# Learned estimates of DFT results

amorphous Zr40W26Nb18Si16 oxide by ML-DFT-r2SCAN (remark: a learned potential made the glass) → εs 13.4
amorphous Hf20Sn5Se75 by ML-DFT-r2SCAN (remark: a learned potential made the glass) → εs 15.3
Ta27Te46Se21S6 glass by ML-DFT-r2SCAN (remark: a learned potential made the glass) → εs 20.1
Si0.84Hf0.16O1.15N0.567 glass by ML-DFT-r2SCAN (remark: a learned potential made the glass) → εs 7.05
29.2Nb2O5-29.2In2O3-18.6Ga2O3-23ZnO glass (mol%) by ML-DFT-r2SCAN (remark: a learned potential made the glass) → εs 17.3
Ta35Se30Te35 glass by ML-DFT-r2SCAN (remark: a learned potential made the glass) → εs 19.2
amorphous Au82Sr18 oxide by ML-DFT-r2SCAN (remark: a learned potential made the glass) → εs 13.7
56.4HfO2-22.7Sc2O3-20.9SiO2 glass (mol%) by ML-DFT-r2SCAN (remark: a learned potential made the glass) → εs 16.2
Si0.48Ti0.28B0.24O1.253N0.418 glass by ML-DFT-r2SCAN (remark: a learned potential made the glass) → εs 8.0
Hf0.85Sc0.09Al0.06O1.573N0.235 glass by ML-DFT-r2SCAN (remark: a learned potential made the glass) → εs 20.3
24.2Al2O3-36GeO2-33.5ZrO2-6.2SiO2 glass (mol%) by ML-DFT-r2SCAN (remark: a learned potential made the glass) → εs 11.3
amorphous In61B21Sn18 oxide by ML-DFT-r2SCAN (remark: a learned potential made the glass) → εs 14.0
Si68N20H5O7 glass (2.493 g/cc) by ML-DFT-r2SCAN (remark: a learned potential made the glass) → εs 13.9
67SiO2-33MgO glass (mol%) by ML-DFT-r2SCAN (remark: a learned potential made the glass) → εs 5.72
amorphous La73Hf13Mg14 oxide by ML-DFT-r2SCAN (remark: a learned potential made the glass) → εs 24.8
73.4SnO2-26.6Al2O3 glass (mol%) by ML-DFT-r2SCAN (remark: a learned potential made the glass) → εs 12.5